Approximate values: calculated results with some random noise added.

For the E$_{c}$(ZrSeS) - E$_{c}$(WTe$_{2}$) of the ZrSeS/WTe$_{2}$ vdW heterojunction (remark: unreliable, as it has next to no gap), approximate r2SCAN+rVV10 with HSE06 band edges yields about -1.07 eV.
The short answer is that the approximate HSE06 E$_{seg}$ (relative to bulk In$_{0.25}$Ga$_{0.75}$As) for Si replacing Ga or In at the interface of In$_{0.25}$Ga$_{0.75}$As grown on GaAs(001) (1.56×10¹⁴ per cm²) is 0.01 eV.
For reference, the approximate r2SCAN+rVV10 with HSE06 band edges electron barrier height for W(110) on CdF2(110) (fluorite structure) is 0.2 eV.
For a system consisting of the Ti$_{Hf}$–Y$_{Zr}$ complex in ordered Hf$_{0.5}$Zr$_{0.5}$O$_{2}$ (Pc, an ordered alloy) (remark: the host may rearrange around Ti_Hf–Y_Zr(+1)), the approximate HSE06 (0/+1) defect level above the top of the valence band is about 0.4 eV.
Applied to a Mg$_{Zr}$ center in m-zirconium dioxide, approximate HSE06 gives the (-2/0) defect level below the bottom of the conduction band as about 4.1 eV.
We consider the F$_{O}$–In$_{Zn}$ complex in B4 zinc(II) oxide, for which the approximate HSE06 E$_{bind}$ ((F$_{O}$-In$_{Zn}$) (q = +2) from F$_{O}$ (q = +1) + In$_{Zn}$ (q = +1), energy released on pairing) is about -0.9 eV.
In this work, the (-3/+1) defect level above the top of the valence band for a vacancy of Ti next to interstitial H in tetragonal SrTiO3 (I4/mcm) (remark: sensitive to the host's soft mode; the perfect host can distort, which the reference lacks; the host may rearrange around v_Ti–H_i(+1)) at the approximate HSE06 level is about 1.30 eV.
Entry for Al on In's site next to Zn on In's site in bixbyite In2O3 (Ia-3): approximate HSE06 E$_{bind}$ (neutral pair from neutral constituents, energy released on pairing) = 0.1 eV.
With approximate HSE06, the (-1/0) defect level above the top of the valence band for a Ga$_{Al}$ center in θ-aluminum oxide (C2/m) (remark: at or just beyond a band edge in HSE06) is about 6.85 eV.
For reference, the approximate r2SCAN E$_{mig}$ for 3D diffusion for diffusion of In-site Be via In vacancies in indium(III) phosphide (InP) (F$\bar{4}$3m, zinc-blende, -4 charge state) (remark: The guest and the vacancy have formal charges of one sign, so they may repel, and be kept together only by the definition) is about 2.02 eV.
Modelling the cubic SrF$_{2}$(110)/cubic RuSe$_{2}$(100) heterojunction with approximate r2SCAN+rVV10 with HSE06 band edges, one finds that the E$_{v}$(SrF$_{2}$) - E$_{v}$(RuSe$_{2}$) is -3.9 eV.
At the approximate r2SCAN+rVV10 level, the work of separation for tetragonal AgYTe$_{2}$(001) deposited on t-HfO$_{2}$(001) is about 0.06 J/m².
For a system consisting of a Zr$_{5}$Si$_{3}$/Si(100) Schottky contact, with Ir segregated at the interface (remark: this method failed its lab check), the approximate r2SCAN with HSE06 band edges hole barrier height is 0.3 eV.
Turning to fcc Cu(110) deposited on orthorhombic LaYO$_{3}$(001) (remark: this method failed a lab check: work of separation), the approximate r2SCAN+rVV10 work of separation amounts to 1.73 J/m².
The E$_{c}$(GeI$_{2}$) - E$_{c}$(MoTe$_{2}$) for GeI2 on MoTe2, according to approximate r2SCAN+rVV10 with HSE06 band edges, is about -0.1 eV.
The Arrhenius activation energy for diffusion for diffusion of Nb-site Mn via Nb vacancies in niobium metal (Nb) (Im$\bar{3}$m, bcc), according to approximate r2SCAN, is about 3.54 eV.
Approximate r2SCAN predicts the strongest segregation energy for the Ta impurity in Au at T = 700 K to be -0.36 eV.
